Estimated by a model fitted to DFT

ML-HSE06 predicts that the nearest-neighbour configuration of substitutional Al on the Si site and Mn at a site normally held by Si in beta-Si3N4 (remark: shallow levels aren't counted) has a 0/-1 charge-state transition energy above the VBM of 1.84 eV.
surrogate HSE06 predicts that interstitial Li next to interstitial O in quartz (SiO2) in P3221 has a binding energy associated with Li_i(+1) + O_i(0) → Li_i–O_i(+1) of 0.24 eV.
ML-predicted HSE06 predicts that a complex of the W-on-Ti substitution and Zn at a site normally held by Sr at nearest-neighbour separation in tetragonal SrTiO3 in I4/mcm has a binding energy when E_F lies at the host's own trapped hole's level of 0.14 eV.
ML-HSE06 gives interstitial N with interstitial Cu as its nearest neighbour in wurtzite GaN a binding energy in the neutral charge state of 2.24 eV.